# ML estimates

Task: estimate the ML-r²SCAN result for Cu2Dy2TeSe3 in No. 216.
Answer: ε_inf 8.7

Q: What does ML-HSE give for Tl2Te3O7 in P-1?
A: The ε_inf is 4.39.

Q: What does ML-r²SCAN give for AgCu3HfTe4 in P-43m?
A: The ε_∞ (r2SCAN) is 8.3.

Task: estimate the ML-HSE result for BaNaLiV2ZnO8 in No. 7.
Answer: ε_inf 3.13